Surrogate-model predictions

| compound | method | remark | ideal work of separation [J m⁻²] |
|---|---|---|---|
| hexagonal HfB₂(112̄0) on cubic CaS(100) | ML-estimated r2SCAN+rVV10 | this method failed a lab check: work of separation | 1.2 |
| orthorhombic Rb₂Se₃(010) on cubic MgS(100) | ML-estimated r2SCAN+rVV10 | - | 0.3 |
| trigonal Ta₂C(0001) on H-phase Ti₂AlN(0001) | ML-estimated r2SCAN+rVV10 | - | 6.1 |
| Cmcm ZrSi2(010) on Pnma Nb2C(100) | ML-estimated r2SCAN+rVV10 | - | 3.7 |
| cubic RbI(100) on trigonal Er₂O₂Se(011̄1) | ML-estimated r2SCAN+rVV10 | - | 0.3 |
| hexagonal AuSn(101̄0) on chalcopyrite CaGeN₂(001) | ML-estimated r2SCAN+rVV10 | this method failed a lab check: work of separation | 1.4 |
| tetragonal CuGaSe₂(110) on cubic GaP(110) | ML-estimated r2SCAN+rVV10 | - | 1.6 |
| orthorhombic Y₃Ge₄(001) on double perovskite Ca₃WO₆(010) | ML-estimated r2SCAN+rVV10 | this method failed a lab check: work of separation | 1.7 |
| cubic Mo₃Ge(100) on cubic ZrRh₃(100) | ML-estimated r2SCAN+rVV10 | - | 5.1 |
| Im-3m Mo(110) on P63/mmc PtSb(10-10) | ML-estimated r2SCAN+rVV10 | - | 2.8 |
| CuAu(101) bonded to rutile-structured ZnF₂(100) | ML-estimated r2SCAN+rVV10 | this method has passed no lab check, and failed one on pairs that react | 0.4 |
| tetragonal YSi₂(101) on tetragonal FePt(001) | ML-estimated r2SCAN+rVV10 | - | 4.8 |
| Cd(0001) bonded to orthorhombic perovskite-structured LaGaO₃(120) | ML-estimated r2SCAN+rVV10 | this method failed a lab check: a work of adhesion's change between two substrates | 0.6 |
| cubic SrPd₂(100) on defect chalcopyrite ZnAl₂Se₄(001) | ML-estimated r2SCAN+rVV10 | this method failed a lab check: work of separation | 2.1 |
| P4/mmm CoPt(101) on Pnma TiB(101) | ML-estimated r2SCAN+rVV10 | - | 4.6 |
| tetragonal SnO₂(100) on monoclinic Pb₂O₃(100) | ML-estimated r2SCAN+rVV10 | - | 0.9 |
| hexagonal NbN(101̄1) on tetragonal BaTe₃(101) | ML-estimated r2SCAN+rVV10 | this method failed a lab check: work of separation | 2.5 |
| Pm-3m AuZn(110) on I4/mmm MoSi2(110) | ML-estimated r2SCAN+rVV10 | - | 2.6 |
| tetragonal SrNb₄O₆(001) on cubic SrO(100) | ML-estimated r2SCAN+rVV10 | this method failed a lab check: work of separation | 1 |
| Fd-3m PrPt2(100) on R-3m Bi2Te3(0001) | ML-estimated r2SCAN+rVV10 | this method failed a lab check: work of separation | 1.5 |
| CoAl(110) bonded to monoclinic tungsten trioxide-structured WO₃(010) | ML-estimated r2SCAN+rVV10 | this method failed a lab check: a work of adhesion's change between two substrates | 1 |
| tetragonal CuAl₂(211) on tetragonal TiSb₂(110) | ML-estimated r2SCAN+rVV10 | - | 1.9 |
| orthorhombic CaTi₂O₄(001) on orthorhombic KCuO₂(010) | ML-estimated r2SCAN+rVV10 | this method failed a lab check: work of separation | 2.2 |
| hexagonal Ru₂B₃(101̄1) on cubic LaSe(100) | ML-estimated r2SCAN+rVV10 | - | 2.2 |
| cubic RhSi(110) on β-Mg₂Si(110) | ML-estimated r2SCAN+rVV10 | this method failed a lab check: work of separation | 2.2 |
| face-centered cubic Pt(111) on cubic YZn(100) | ML-estimated r2SCAN+rVV10 | - | 5 |
| Fm-3m Rh2P(100) on P-3m1 La2O2S(01-11) | ML-estimated r2SCAN+rVV10 | this method failed a lab check: work of separation | 1.8 |
| body-centered cubic Na(110) on cubic YPt₃(110) | ML-estimated r2SCAN+rVV10 | - | 2.2 |
| hexagonal SrAg₅(0001) on GaSe(0001) [P6₃/mmc] | ML-estimated r2SCAN+rVV10 | this method failed a lab check: work of separation | 0.6 |
| face-centered cubic Pb(110) on cubic CdSe(110) | ML-estimated r2SCAN+rVV10 | this method failed a lab check: work of separation | 0.5 |
| Rh(111) bonded to α-MoB-structured WB(110) | ML-estimated r2SCAN+rVV10 | this method has passed no lab check, and failed one on pairs that react | 4.7 |
| Fm-3m MgO(100) on P-421m BaS3(001) | ML-estimated r2SCAN+rVV10 | - | 0.3 |